Estimated by a model fitted to DFT

GaN (gallium nitride), Nb_Ga-Ni_Ga pair | ML-HSE (remark: shallow levels aren't counted) | (2+/+) defect level above the top of the valence band 0.01 eV
4H-SiC (P63mc), Bi on C's site next to F on C's site | ML-HSE | binding energy of the complex (> 0 is attractive) for Bi_C⁺ + F_C⁺ → (Bi_C-F_C)²⁺ 1.19 eV